Calculated results with some random noise added

With approximate hybrid DFT (HSE06), we obtain for the ($\mathrm{Mg_{Hf}}$–$\mathrm{Mg_{Hf}}$) defect complex in monoclinic HfO$_2$ (space group P2$_1$/c) (remark: Mg_Hf–Mg_Hf(-4) may not be converged) a complex binding energy (E$_F$ = E$_v$ + E$_g$/2, positive means attraction) of -0.91 eV.

Calculations on migration of the Zn interstitial in β-Ga$_2$O$_3$ (space group C2/m) (charge state +2) with approximate DFT (r2SCAN) yield a migration energy (E$_m$) parallel to [0 1 0] of 0.2 eV.

With approximate hybrid DFT (HSE06), we obtain for the ($\mathrm{Y_{Zr}}$–$\mathrm{C_{O}}$) defect complex in ordered Hf$_{0.5}$Zr$_{0.5}$O$_2$ (space group Pc) (alloy in an ordered configuration) a complex binding energy (($\mathrm{C_{O}}$-$\mathrm{Y_{Zr}}$)[−2] formed from $\mathrm{C_{O}}$[−1] + $\mathrm{Y_{Zr}}$[−1], positive means attraction) of -0.63 eV.

Calculations on the ($\mathrm{Cd_{Ga}}$–$\mathrm{Ca_{Ga}}$) defect complex in hexagonal GaN with approximate hybrid DFT (HSE06) yield a complex binding energy (($\mathrm{Ca_{Ga}}$-$\mathrm{Cd_{Ga}}$)[−1] formed from $\mathrm{Ca_{Ga}}$[0] + $\mathrm{Cd_{Ga}}$[−1], positive means attraction) of 0.39 eV.